Crystal  Theory  Remark  Work of separation [J/m^2]
fluorite-type PrH2(111) covered by cubic TiC(100)  ML-r²SCAN+rVV10  this method failed a lab check  1.86
tetragonal AgGaS2(101) covered by TiO2(110) (P42/mnm)  ML-r²SCAN+rVV10  this method failed a lab check  0.58
Pm-3m NdZn(110) on P63mc MgTe(10-10)  ML-r²SCAN+rVV10  this method failed a lab check  1.05
tetragonal CrO2(110) covered by orthorhombic PbO(100)  ML-r²SCAN+rVV10  this method failed a lab check  0.52